Machine-learning estimates, not calculations

Calculations on an extra Fe atom between lattice sites immediately neighbouring the Ta_Hf substitutional defect in HfO2 in Pca21 with ML-predicted HSE06 yield a binding energy for Ta_Hf(+1) + Fe_i(+4) → Ta_Hf–Fe_i(+5) of -0.48 eV.